## ordered Ba₀.₅Ca₀.₅NiO₂ (Pmmn, No. 59)
ML-r2SCAN+U results
ΔEf: -2.06 eV atom⁻¹

## Sb2Si2O7 (P-1)
ML-r2SCAN+U+rVV10 results
predicted energy gap: 4.04 eV

## a-Al₂O₃ covered by largely disordered Pt₃Ru
ML-r2SCAN results
remark: a learned potential made the glass
unrelaxed Wad: 1.40 J/m^2

## CrPSe3S (C2/m), (001) surface
ML-r2SCAN+rVV10 results
VBM depth below vacuum: 5.85 eV